Output of a DFT surrogate for known or invented materials (not first-principles results):

Task: estimate the ML-r²SCAN result for NaHf2Tl2CoS6 (No. 11).
Answer: average phonon wavenumber 170 1/cm